# Surrogate-model predictions for possibly hypothetical materials

- trigonal Ta$_2$Ga$_6$Si$_{21}$As$_3$Ir$_{17}$ [P3m1], Ir–Si antisite pair, charge: 0: ML-DFT-r2SCAN antisite pair formation energy (nearby sites) 1.87 eV
- Gd10S19 [P42/n], Gd and S on each other's sites, charge: 0: ML-DFT-r2SCAN antisite pair formation energy (nearby sites) 5.88 eV
- monoclinic Na$_2$PbO$_3$ (sodium plumbate) [C2/m], O–Na antisite pair, charge: 0: ML-DFT-r2SCAN antisite pair formation energy (nearby sites) 4.98 eV
- monoclinic Li$_6$H$_5$F [C2/m], Li–H antisite pair, charge: 0: ML-DFT-r2SCAN antisite pair formation energy (nearby sites) 2.10 eV
- monoclinic ZnInGa$_2$As$_3$Te [Pc], Ga–In antisite pair, charge: 0: ML-r²SCAN+rVV10 antisite pair formation energy (nearby sites) -0.08 eV
- tetragonal Zr$_4$NiAg [P4/mcc], Zr–Ag antisite pair, charge: 0: ML-DFT-r2SCAN antisite pair formation energy (nearby sites) 0.98 eV
- cubic Sr$_{11}$In$_3$Zn$_4$ [Fm$\bar{3}$m], Zn–In antisite pair, charge: 0: ML-DFT-r2SCAN antisite pair formation energy (nearby sites) 0.45 eV
- tetragonal Fe$_2$NbRh$_9$ [P4/mmm], Nb–Fe antisite pair, charge: 0: ML-DFT-r2SCAN antisite pair formation energy (nearby sites) -0.01 eV
- SrMg2Al4CdSiP8 [Pnma], Mg and Cd on each other's sites, charge: 0: ML-DFT-r2SCAN antisite pair formation energy (nearby sites) 0.08 eV
- hexagonal Ba$_{12}$Mg$_2$IrPt$_5$O$_4$ [P$\bar{6}$2m], Ba–O antisite pair, charge: 0: ML-DFT-r2SCAN antisite pair formation energy (nearby sites) 5.10 eV
- orthorhombic Mg$_2$MnGaO$_5$ [Ima2], Ga–Mn antisite pair, charge: 0: ML-r²SCAN+U antisite pair formation energy (nearby sites) 0.71 eV
- hexagonal MgRu [P6$_3$/mmc], Mg–Ru antisite pair, charge: 0: ML-DFT-r2SCAN antisite pair formation energy (nearby sites) 1.53 eV
- tetragonal AgTlMo$_4$O$_{14}$ [I4], Ag–Tl antisite pair, charge: 0: ML-DFT-r2SCAN antisite pair formation energy (nearby sites) 0.27 eV
- PrPt5 [P6/mmm], Pr and Pt on each other's sites, charge: 0: ML-DFT-r2SCAN antisite pair formation energy (nearby sites) 4.71 eV
- La4Ti3O12 [R-3], La and Ti on each other's sites, charge: 0: ML-DFT-r2SCAN antisite pair formation energy (nearby sites) 3.37 eV
- Cu3NiS4 [I-42m], Ni and Cu on each other's sites, charge: 0: ML-DFT-r2SCAN antisite pair formation energy (nearby sites) 0.29 eV
- tetragonal Ni$_5$S$_4$ [I4/m], S–Ni antisite pair, charge: 0: ML-DFT-r2SCAN antisite pair formation energy (nearby sites) 3.52 eV
- trigonal BiIn [P$\bar{3}$m1], Bi–In antisite pair, charge: 0: ML-r²SCAN+rVV10 antisite pair formation energy (nearby sites) 0.65 eV
- hexagonal Zr$_2$PdC [P6$_3$/mmc], Pd–Zr antisite pair, charge: 0: ML-DFT-r2SCAN antisite pair formation energy (nearby sites) 3.05 eV
- orthorhombic CeHf$_3$Si$_2$Ge$_2$ [Pmma], Si–Hf antisite pair, charge: 0: ML-DFT-r2SCAN antisite pair formation energy (nearby sites) 3.60 eV
- orthorhombic MnSn$_3$ [Cmce], Mn–Sn antisite pair, charge: 0: ML-DFT-r2SCAN antisite pair formation energy (nearby sites) 1.31 eV
- tetragonal NaMgAs [P4/nmm], Mg–Na antisite pair, charge: 0: ML-DFT-r2SCAN antisite pair formation energy (nearby sites) 1.53 eV
- SnGe7Se8 [R3m], Ge and Sn on each other's sites, charge: 0: ML-r²SCAN+rVV10 antisite pair formation energy (nearby sites) -0.05 eV
- monoclinic Y$_3$ONSe$_2$ [C2/m], N–O antisite pair, charge: 0: ML-DFT-r2SCAN antisite pair formation energy (nearby sites) 0.18 eV
- hexagonal Ca$_3$Al [P6$_3$/mmc], Al–Ca antisite pair, charge: 0: ML-DFT-r2SCAN antisite pair formation energy (nearby sites) 1.62 eV
- orthorhombic SbGaO$_3$ [Pnma], Ga–Sb antisite pair, charge: 0: ML-r²SCAN+rVV10 antisite pair formation energy (nearby sites) 2.24 eV
- orthorhombic TaFe$_5$Al$_4$ [Pmmn], Fe–Al antisite pair, charge: 0: ML-DFT-r2SCAN antisite pair formation energy (nearby sites) 0.47 eV
- Sc2PdGe [P21/m], Pd and Ge on each other's sites, charge: 0: ML-DFT-r2SCAN antisite pair formation energy (nearby sites) 0.90 eV
- triclinic Ca$_5$Ti$_2$N$_6$ [P$\bar{1}$], Ca–Ti antisite pair, charge: 0: ML-DFT-r2SCAN antisite pair formation energy (nearby sites) 2.72 eV
- CaPtSi [P213], Pt and Si on each other's sites, charge: 0: ML-DFT-r2SCAN antisite pair formation energy (nearby sites) 2.36 eV
- monoclinic NaAs$_5$C$_7$S [P2$_1$/c], As–C antisite pair, charge: 0: ML-r²SCAN+rVV10 antisite pair formation energy (nearby sites) 2.32 eV
- orthorhombic Sc$_3$Mn$_9$Zn$_{12}$Pd$_2$ [Cmmm], Zn–Mn antisite pair, charge: 0: ML-DFT-r2SCAN antisite pair formation energy (nearby sites) -0.02 eV